orthorhombic Na₂CdS₂ (sodium cadmium sulfide) in Ibam, no. 72, V(S)[0] center, S-rich limit
functional: ML-DFT-r2SCAN
defect formation enthalpy ΔH_f: 2.74 eV

orthorhombic Sr₆Mg₅ intermetallic in Immm, no. 71, V(Sr)[0] center, Sr-rich limit
functional: ML-DFT-r2SCAN
defect formation enthalpy ΔH_f: 1.09 eV

trigonal Sr₃Mn₂MoO₉ (strontium manganese molybdenum oxide) in P3̄m1, no. 164, V(Sr)[0] center, Sr-rich limit
functional: ML-r²SCAN+U
defect formation enthalpy ΔH_f: 6.82 eV

monoclinic K₂GeSi₃O₉ in P2₁, no. 4, V(Si)[0] center, Si-rich limit
functional: ML-DFT-r2SCAN
defect formation enthalpy ΔH_f: 12.85 eV

rhombohedral HfMnS₃ (hafnium manganese sulfide) in R3̄, no. 148, V(S)[0] center, S-rich limit
functional: ML-HSE06+D3
defect formation enthalpy ΔH_f: 4.17 eV

cubic ordered In₀.₂₅Al₀.₇₅P in P4̄3m, no. 215, V(Al)[0] center, Al-rich limit
functional: ML-DFT-r2SCAN
defect formation enthalpy ΔH_f: 5.45 eV

Sb2Se5 in C2/m, neutral Se vacancy, Se-rich
functional: ML-r²SCAN+rVV10
defect formation enthalpy ΔH_f: 0.59 eV

monoclinic LiCuIn₂Te₂Se₂ in C2, no. 5, V(Te)[0] center, Te-rich limit
functional: ML-r²SCAN+rVV10
defect formation enthalpy ΔH_f: 2.08 eV